{"formula": "Ge19Ga6S75 glass", "xc": "ML-hybrid DFT (HSE06)", "remark": "a learned potential made the glass", "estimated bandgap without tail states [eV]": 2.88}
{"formula": "Ge33As37Se30 glass", "xc": "ML-r2SCAN+D3", "remark": "a learned potential made the glass", "estimated bandgap without tail states [eV]": 1.32}
{"formula": "Si13Sb10Se35Te42 glass", "xc": "ML-r2SCAN+D3", "remark": "a learned potential made the glass", "estimated bandgap without tail states [eV]": 1.25}
{"formula": "Ge20Sb7S65Te8 glass", "xc": "ML-hybrid DFT (HSE06)", "remark": "a learned potential made the glass", "estimated bandgap without tail states [eV]": 2.60}
{"formula": "Ge19Ga10S46Te25 glass", "xc": "ML-hybrid DFT (HSE06)", "remark": "a learned potential made the glass", "estimated bandgap without tail states [eV]": 1.89}
{"formula": "Ta0.52La0.28Si0.2O1.196N0.616 glass", "xc": "ML-DFT (r2SCAN)", "remark": "a learned potential made the glass", "estimated electronic gap counting tail states [eV]": 2.80}
{"formula": "amorphous Sb71Al23Sr6 oxynitride with 12% N", "xc": "ML-hybrid DFT (HSE06)", "remark": "a learned potential made the glass", "estimated electronic gap counting tail states [eV]": 3.20}
{"formula": "Si0.83Ti0.17O1.286N0.476 glass", "xc": "ML-hybrid DFT (HSE06)", "remark": "a learned potential made the glass", "estimated electronic gap counting tail states [eV]": 3.15}